compound; symmetry; theory; effective mass of electrons [m0]
NiSnGeMoO8; P-1; ML-HSE06 with spin-orbit coupling where it matters, over all directions; 1.56
Rb2Ba12Pu3PdPtS21; P-1; ML-r2SCAN+rVV10; 20.7
Mg4Sc5In3S16; R-3m; ML-r2SCAN+rVV10; 0.53
NiZn3(CO3)4; R3m; ML-DFT-r2SCAN; 6.2
Na2TiSeS2; Cmcm; ML-r2SCAN+rVV10; 1.03
PrSeF; P4/nmm; ML-DFT-r2SCAN; 0.38
SrGe(BO3)2; R-3; ML-r2SCAN+rVV10; 0.92
Ba11InSb9; Iba2; ML-r2SCAN+rVV10; 1.93
Ba4HfO6; R-3c; ML-DFT-r2SCAN; 1.40
SnAs2; P21/c; ML-DFT-r2SCAN; 0.242
InZnF5; Immm; ML-DFT-r2SCAN; 0.48
CsOCN; Pnma; ML-r2SCAN+rVV10; 0.59
GdMnZr2F11; C2/m; ML-r2SCAN+U; 16.3
Bi4Zr3O12; Cc; ML-DFT-r2SCAN; 1.17
MgZnCu2Ag2F16; Pm; ML-DFT-r2SCAN; 2.56
BaSrAsF; P4/nmm; ML-DFT-r2SCAN; 0.44